Rb2PaTaO6 [P6_3/mmc, #194] was studied in ML-r²SCAN, where its high-frequency dielectric constant ε_∞ (r2SCAN) equals 4.02.

double perovskite Ca2LuNbO6 was studied in ML-r²SCAN, where its high-frequency dielectric constant equals 4.36.

DyO(OH) [P21/m] was studied in ML-r2SCAN and HSE06, where its high-frequency dielectric constant equals 3.38.

Cs3ScV2O8 [P-3m1, #164] was studied in ML-r²SCAN, where its high-frequency dielectric constant ε_∞ (r2SCAN) equals 3.44.

Within ML-HSE, La3Y9Sc4O24 [R-3m] is found to have a high-frequency dielectric constant of 3.79.

Within ML-r²SCAN, InYTeO6 [P-31c, #163] is found to have a high-frequency dielectric constant ε_∞ (r2SCAN) of 3.81.

Within ML-HSE, magnesium nitrate [Pa-3, #205] is found to have a high-frequency dielectric constant of 2.27.

Within ML-r²SCAN, matlockite-type lead fluorobromide is found to have a high-frequency dielectric constant ε_∞ (r2SCAN) of 4.76.

Within ML-r²SCAN, Ba12TaFe12CuO36 [P-1, #2] is found to have a high-frequency dielectric constant of 8.2.

Al3SiGe12O4 [P3] was studied in ML-r²SCAN, where its high-frequency dielectric constant ε_∞ (r2SCAN) equals 10.2.

Within ML-HSE, KCeSiS4 [P2_1, #4] is found to have a high-frequency dielectric constant of 4.09.

Zr2TiO6 [R3m, #160] was studied in ML-r2SCANh, where its high-frequency dielectric constant equals 4.96.

BiSeS5 [P1, #1] was studied in ML-r²SCAN, where its high-frequency dielectric constant ε_∞ (r2SCAN) equals 6.97.

NaHoTe2 [R-3m, #166] was studied in ML-r²SCAN, where its high-frequency dielectric constant ε_∞ (r2SCAN) equals 6.56.

Within ML-r²SCAN, Li2CsBSb2 [Cmce, #64] is found to have a high-frequency dielectric constant ε_∞ (r2SCAN) of 6.18.

Ba2MnSe2F2 [P-4m2] was studied in ML-r2SCAN and HSE06, where its high-frequency dielectric constant equals 4.18.

Fr2SiO3 [P21/c] was studied in ML-r²SCAN, where its high-frequency dielectric constant equals 2.84.

Within ML-HSEsol, Zn3MgTe4 [P-43m, #215] is found to have a high-frequency dielectric constant of 6.76.

Ba2CoZr3F20 [P1, #1] was studied in ML-r²SCAN, where its high-frequency dielectric constant ε_∞ (r2SCAN) equals 2.67.

AsSbB6O12 [P2] was studied in ML-r2SCANh, where its high-frequency dielectric constant equals 2.89.

Within ML-HSE, Hf15MoO32 [P1, #1] is found to have a high-frequency dielectric constant of 4.42.

Cd3ZnSe4 [I222, #23] was studied in ML-r2SCANh, where its high-frequency dielectric constant equals 6.07.

Zr5Ge3O16 [P-4, #81] was studied in ML-HSE, where its high-frequency dielectric constant equals 4.32.

ScBO2Te [C2, #5] was studied in ML-r²SCAN, where its high-frequency dielectric constant ε_∞ (r2SCAN) equals 5.41.

Within ML-r²SCAN, GaAlS2 [R3m] is found to have a high-frequency dielectric constant of 5.67.

Within ML-HSE, zirconium tetrachloride [P2/c, #13] is found to have a high-frequency dielectric constant of 3.14.

Within ML-r²SCAN, In8Nb7VO32 [P2, #3] is found to have a high-frequency dielectric constant ε_∞ (r2SCAN) of 5.16.

Li4Ba2SrAs4 [Pmc2_1, #26] was studied in ML-r²SCAN, where its high-frequency dielectric constant ε_∞ (r2SCAN) equals 8.3.

La2PoO2 [I4/mmm, #139] was studied in ML-r2SCAN+U and HSE06, where its high-frequency dielectric constant equals 6.50.

Within ML-r²SCAN, Mg3BeTe4 [I-42m] is found to have a high-frequency dielectric constant of 5.50.

Within ML-HSE, CsNpO4 [P4/mmm] is found to have a high-frequency dielectric constant of 3.98.

Within ML-HSE, Pr2Al4Pt3O15 [P-1, #2] is found to have a high-frequency dielectric constant of 4.63.